# A fitted model's guesses for known or invented materials

* SiO₂/HfO₂ (amorphous, oxide dipole layer with Li/Be = 75/25): ML-r²SCAN (remark: a learned potential made the glass; this method failed a lab check; the HfO2 is largely crystalline) threshold voltage shift -0.68 V
* SiO₂/HfO₂ (amorphous, oxide dipole layer with Ga/Sc = 75/25): ML-r²SCAN (remark: a learned potential made the glass; this method failed a lab check; the HfO2 is largely crystalline) threshold voltage shift 0.05 V
* SiO₂/HfO₂ (amorphous, oxide dipole layer with Pa/B = 75/25): ML-r²SCAN (remark: a learned potential made the glass; this method failed a lab check; the HfO2 is largely crystalline) threshold voltage shift -0.23 V
* amorphous SiO2/HfO2 with an oxide layer of 50% Sn and 50% Lu, at 10.9×10¹⁴ cations/cm²: ML-r²SCAN (remark: a learned potential made the glass; this method failed a lab check; the HfO2 is largely crystalline) threshold voltage shift -0.13 V
* SiO₂/HfO₂ (amorphous, oxide dipole layer with Sr/Sm = 50/50): ML-r²SCAN (remark: a learned potential made the glass; this method failed a lab check; the HfO2 is largely crystalline) threshold voltage shift -0.88 V
* amorphous SiO2/HfO2 with an oxide layer of 75% Ta and 25% Gd: ML-r²SCAN (remark: a learned potential made the glass; this method failed a lab check; the HfO2 is largely crystalline) threshold voltage shift -0.17 V
* SiO₂/HfO₂ (amorphous, oxide dipole layer with Zr/Ti = 75/25): ML-r²SCAN (remark: a learned potential made the glass; this method failed a lab check; the HfO2 is largely crystalline) threshold voltage shift -0.06 V
* amorphous SiO2/HfO2 with an oxide layer of 50% Gd and 50% Be: ML-r²SCAN (remark: a learned potential made the glass; this method failed a lab check; the HfO2 is largely crystalline) threshold voltage shift -0.24 V
* SiO₂/HfO₂ (amorphous, oxide dipole layer with Y/B = 75/25): ML-r²SCAN (remark: a learned potential made the glass; this method failed a lab check; the HfO2 is largely crystalline) threshold voltage shift -0.31 V
* SiO₂/HfO₂ (amorphous, oxide dipole layer with Sn/Ga = 75/25): ML-r²SCAN (remark: a learned potential made the glass; this method failed a lab check; the HfO2 is largely crystalline) threshold voltage shift 0.02 V
* SiO₂/HfO₂ (amorphous, oxide dipole layer with Al/Pa = 75/25): ML-r²SCAN (remark: a learned potential made the glass; this method failed a lab check; the HfO2 is largely crystalline) threshold voltage shift 0.11 V
* amorphous SiO2/HfO2 with an oxide layer of 50% Dy and 50% Mo: ML-r²SCAN (remark: a learned potential made the glass; this method failed a lab check; the HfO2 is largely crystalline) threshold voltage shift -0.24 V
* SiO₂/HfO₂ (amorphous, oxide dipole layer with Lu/Mg = 50/50): ML-r²SCAN (remark: a learned potential made the glass; this method failed a lab check; the HfO2 is largely crystalline) threshold voltage shift -0.29 V
* SiO₂/HfO₂ (amorphous, oxide dipole layer with Ce/V = 50/50): ML-r²SCAN (remark: a learned potential made the glass; this method failed a lab check; the HfO2 is largely crystalline) threshold voltage shift -0.44 V
* SiO₂/HfO₂ (amorphous, oxide dipole layer with Ho/P = 75/25): ML-r²SCAN (remark: a learned potential made the glass; this method failed a lab check; the HfO2 is largely crystalline) threshold voltage shift -0.32 V
* a-SiO₂/UO_x/a-HfO₂ (3.6×10¹⁴ U atoms/cm² in the interlayer): ML-r²SCAN (remark: a learned potential made the glass; this method failed a lab check; the HfO2 is largely crystalline) threshold voltage shift -0.26 V